These calculated values have been blurred a little, so none is exact

| compound | symmetry | system | functional | remark | result |
|---|---|---|---|---|---|
| bixbyite In2O3 | Ia-3 | complex of a C_O substitution and zinc in place of one indium atom | approximate HSE06 | C_O–Zn_In(+5) may not be converged | +5/+3 charge-state transition energy above the VBM 1.78 eV |
| α-Al2O3 | - | Ge on Al's site | approximate HSE06 | - | transition level below conduction band (+1/-1) 2.72 eV |
| rock-salt MgO | - | Mg vacancy and the Ti-on-Mg substitution on neighbouring sites | approximate HSE06 | - | energy gain upon Ti_Mg(+2) + v_Mg(-1) → Ti_Mg–v_Mg(+1) 1 eV |
| HfZrO4 | Pc | Ti at a Hf site, an ordered alloy | approximate HSE06 | - | ε(+1/0) above the valence band maximum 0.68 eV |
| rutile SnO2 | P42/mnm | substitutional Nb on the Sn site and the N-on-O substitution side by side | approximate HSE06 | - | energy released by the reaction N_O(-1) + Nb_Sn(+1) → N_O–Nb_Sn(0) 0.86 eV |
| α-quartz SiO2 | P3221 | C_O substitution paired with a H atom at an interstitial site | approximate HSE06 | the host may rearrange around C_O–H_i(-3); C_O–H_i(-3) may not be converged; at or just beyond a band edge in HSE06 | ε(-1/-3) above the valence band maximum 7.16 eV |
| 4H-SiC | - | nitrogen in place of one carbon atom paired with a vacant silicon site | approximate HSE06 | N_C–v_Si can rearrange into a lower defect; v_Si can rearrange into a lower defect | fixed-charge binding energy for N_C(+1) + v_Si(-1) → N_C–v_Si(0) 1.81 eV |
| monoclinic HfO2 | P21/c | single N atom replacing O as a nearest neighbour of the O vacancy | approximate HSE06 | the host may rearrange around N_O–v_O(+7); N_O–v_O(+7) may not be converged; N_O(+5) may not be converged | defect-pair binding energy for N_O(+5) + v_O(+2) → N_O–v_O(+7) -0.72 eV |